Rough figures, taken from calculations and perturbed at random.

With exchange and correlation described by approximate HSE06, the (2+/0) transition level below the conduction band for the Ge-Si pair (Ge_Si–Si_i) in c-elemental silicon is about 0.52 eV.
Density functional theory with approximate HSE06 puts the binding energy for E_F = E_v + E_g/2 (> 0 is attractive) for Sn on In's site next to a vacancy of In in CuAu-I ordered InGaAs2 (P-4m2, an ordered alloy) (remark: Sn_In–v_In can rearrange into a lower defect; v_In can rearrange into a lower defect) at about 0.84 eV.
The short answer is that the approximate HSE06 + SOC conduction-band edge of In0.3125Ga0.6875As0.6875P0.3125 above that of In0.1875Al0.125Ga0.6875P for an In0.1875Al0.125Ga0.6875P/In0.3125Ga0.6875As0.6875P0.3125 heterostructure, (001) orientation, at the in-plane lattice constant of GaAs is about -0.3 eV.
For the conduction-band edge of Mo0.75W0.25Te2 above that of PtSe2 for the 2D heterostructure Mo0.75W0.25Te2/PtSe2, the approximate r²SCAN+rVV10 with HSE06 band edges value is 0.0 eV.
